Estimates for ideal, clean interfaces

a CoSi<sub>2</sub>(111)/NaCl(100) stack was studied in estimated r2SCAN+rVV10 (remark: this method failed a lab check: work of separation), where its work of separation equals 0.35 J/m². a PtTe(0001)/Co<sub>2</sub>FeAl(100) stack was studied in estimated r2SCAN+rVV10, where its work of separation equals 2.21 J/m². Within estimated r2SCAN+rVV10, a KTaO<sub>3</sub>(110)/Cu<sub>3</sub>TaTe<sub>4</sub>(100) stack is found to have a work of separation of 0.62 J/m². P-3m1 SnSe2(0001) on I4/mmm Sr3Ti2O7(001) was studied in estimated r2SCAN+rVV10, where its work of separation equals 0.41 J/m². Within estimated r2SCAN+rVV10, Fm-3m Pt(100) on Pm-3m LaPd3(110) is found to have a work of separation of 3.82 J/m². Within estimated r2SCAN+rVV10, a NaAlF<sub>4</sub>(010)/cubic CdS(110) stack is found to have a work of separation of 0.26 J/m². a ZrB<sub>12</sub>(110)/TeO<sub>3</sub>(01-12) stack was studied in estimated r2SCAN+rVV10 (remark: this method failed a lab check: work of separation), where its work of separation equals 4.95 J/m². Pm-3m VTc(110) on Fm-3m LaN(100) was studied in estimated r2SCAN+rVV10 (remark: this method failed a lab check: work of separation), where its work of separation equals 2.07 J/m².